Wherever a method is named below, the value is a machine-learned estimate of what it would give, not a calculation or measurement. Some random noise has been added.

Going by ML-estimated HSE06, the cluster binding energy (isolated neutral vacancy and dopants minus the neutral cluster) for a vacancy whose nearest neighbours include two Zn and one P in Si (Fd-3m) should be 5.01 eV.
When the As2Sn2V cluster in germanium (remark: all defects neutral) is treated with ML-estimated HSE06, the total binding energy is about 4.3 eV.
With exchange and correlation described by ML-estimated HSE06, the association energy (energy released on pairing, with all species neutral) for the Co_Si substitutional defect and one Ga atom in place of a host Ge atom in adjacent positions in the SiGe lattice is about 0.36 eV.
Here the pair stabilization energy (energy saved by combining two neutral defects into a neutral complex) for Se on a host lattice site and an interstitial N atom on neighbouring sites in Si is given by ML-estimated HSE06 as 1.0 eV.
Based on ML-estimated HSE06, the defect-pair binding energy (all species neutral, positive for attraction) for an extra Sc atom between lattice sites in the first coordination shell of an interstitial Na atom in SiGe, ordered as zinc blende (the real alloy is random) is estimated at about 0.8 eV.
Modelling the defect in Si (Fd-3m) made by adding one Na atom in an interstitial position to the dopant-decorated vacancy Se4V with ML-estimated HSE06, one finds that the interstitial binding energy (relative to the existing neutral cluster and a distant neutral interstitial, positive if bound) is 1.9 eV.
This section concerns the 1NN complex of a single Fe atom replacing Si with Ru at a site normally held by Si in Si (Fd-3m), whose neutral complex binding energy in ML-estimated HSE06 is 0.8 eV.
With exchange and correlation described by ML-estimated HSE06, the binding energy (neutral pair relative to its separate neutral parts, positive if bound) for a pair of adjacent defects in Si comprising interstitial Cu and Ti at an interstitial site is 0.7 eV.
ML-estimated HSE06 puts the defect-pair binding energy (all species neutral, positive for attraction) for Sn occupying one Si site and Te occupying one Si site side by side in Si at 0.51 eV.
[ML-estimated HSE06] The pair dissociation energy (energy needed to split the neutral pair into isolated neutral defects) for one Co atom in place of a host Si atom in the first coordination shell of C substituting for Ge in SiGe, ordered as zinc blende (the real alloy is random) is 0.57 eV.
